ML estimates for known or invented materials.

Task: estimate the ML-r²SCAN result for a (100) slab of CePd2Ge3 (space group Pbcm, orthorhombic).
Answer: WF 4.09 eV

Q: What does an ML model of a dielectric-dependent hybrid+SOC give for YScO3/CaSnO3 on NdScO3(001) (remark: this method failed a lab check)?
A: The conduction-band edge of CaSnO3 above that of YScO3 is -2.64 eV.

Task: estimate the ML-r²SCAN+rVV10 result for BiTiNbOx glass (Bi:Ti:Nb = 67:22:11) (remark: a learned potential made the glass).
Answer: Young's modulus 59 GPa

Q: What does ML-HSE06 give for a (21-31) slab of GaBO3 (gallium borate) (space group R-3c, rhombohedral) (from the bulk band edges)?
A: The ionisation energy is 9.35 eV.

Q: What does ML-r²SCAN+rVV10 give for C15H12N6OCaS2 (space group P-1)?
A: The electron effective mass is 6.0 mₑ.

Task: estimate the ML-r²SCAN result for Ca2AgZn (space group Amm2, orthorhombic).
Answer: modulus of rigidity 14.6 GPa

Task: estimate the ML-r²SCAN and r²SCAN+rVV10 result for Mg(SiO3)2·2H2O (space group P21/c, monoclinic).
Answer: static dielectric constant ε0 5.21

Q: What does ML-r²SCAN with HSE06's shift give for Zr–Fe–Te glass (28 at.% Zr, 14 at.% Fe and 58 at.% Te) (remark: a learned potential made the glass; this method failed a lab check)?
A: The estimated E_Tauc is 1.45 eV.

Q: What does ML-r²SCAN+rVV10 with HSE06 band edges give for Pb(111)/BaWO4(101) (scheelite structure)?
A: The electron Schottky barrier is 2.71 eV.

Task: estimate the ML-r²SCAN result for the a-HfO2/Rh3W interface (remark: a learned potential made the glass; this method failed a lab check).
Answer: effective gate work function φm,eff 4.43 eV

Task: estimate the ML-HSE06+SOC result for Al0.1875Ga0.8125As/In0.3125Al0.6875P on In0.25Al0.75As(001) (remark: this method failed a lab check).
Answer: conduction-band edge of In0.3125Al0.6875P above that of Al0.1875Ga0.8125As 0.00 eV

Task: estimate the ML-r²SCAN with HSE06's shift result for amorphous P28Mg6Se66 (remark: a learned potential made the glass; this method failed a lab check).
Answer: estimated E_Tauc 1.85 eV

Task: estimate the ML-r²SCAN+rVV10 result for the (112) surface of YAg2 (space group I4/mmm).
Answer: WF 3.24 eV

Q: What does ML-r²SCAN give for La4Mg3In (space group I212121, orthorhombic)?
A: The ωp is 2.12 eV.

Task: estimate the ML-r²SCAN result for H13C16N7O8 (space group Pc, monoclinic).
Answer: static dielectric constant ε0 4.67

Q: What does an ML model of the study of adsorption in HSE06+D4 (starting from r²SCAN's structures) give for a (0001) slab of MoAu2 (space group P6222, hexagonal)?
A: The adsorption energy E_ads of CO calculated using HSE06 with the D4 dispersion correction is -1.19 eV.

Q: What does ML-r²SCAN give for AuIn2 on Si(111)?
A: The interfacial energy γ is 0.77 J m⁻².

Task: estimate the ML-HSE06 result for CsNa7Co2O6 (space group P-1, triclinic).
Answer: high-frequency dielectric constant 2.98

Task: estimate the ML-r²SCAN with HSE06 band edges result for the Ag_i defect in benitoite-type KMgP3O9 (defect formation energy minimized over growth conditions) (remark: further charges may be stable).
Answer: formation energy (EF = Eg/2) 2.04 eV

Task: estimate the ML-HSE06+SOC result for the interface of Zn0.1875Mg0.8125Se0.625Te0.375 with AlSb, strained to GaSb (001) (remark: this method failed a lab check).
Answer: conduction-band edge of AlSb above that of Zn0.1875Mg0.8125Se0.625Te0.375 0.31 eV

Q: What does ML-HSE06 give for SbB4O8F (space group P4mm)?
A: The static dielectric constant ε0 is 5.53.

Task: estimate the ML-r²SCAN result for SiBYZnOx glass (Si:B:Y:Zn = 51:20:17:12) (remark: a learned potential made the glass).
Answer: static relative permittivity 6.81

Q: What does ML-HSE06 give for the Co_Ta defect in InTaO4 (indium tantalate) (space group P2/c, monoclinic) (remark: further charges may be stable)?
A: The transition level ε(0/−) measured from the VBM is 1.24 eV.

Q: What does ML-r²SCAN give for Ca3YIn2 (space group Pmc21, orthorhombic)?
A: The ΔHf is -0.44 eV/atom.